crystal	space group	method	result
indium molybdenum nitride In₂Mo₄N₃	P-6m2, no. 187	ML-r2SCAN	bulk modulus 212 GPa
potassium barium plutonium oxide K₄BaPu₃O₁₂	Im-3m, no. 229	ML-r2SCAN	formation energy -2.6 eV/atom